Estimated by a model fitted to DFT

TaNi3(010) on V3Sn(100)
functional: ML-estimated r²SCAN+rVV10
interfacial work of separation: 4.63 J m-2

Nb2GaC(0001) on PrHg(100)
functional: ML-estimated r²SCAN+rVV10
interfacial work of separation: 3.06 J m-2